Machine-learning estimates, not calculations

ZrSiO4 (I41/amd), Fe substituting for Si and Ti occupying one Si site side by side / estimated HSE06 / charge-conserving binding energy for Fe_Si(+1) + Ti_Si(+1) → Fe_Si–Ti_Si(+2) 0.11 eV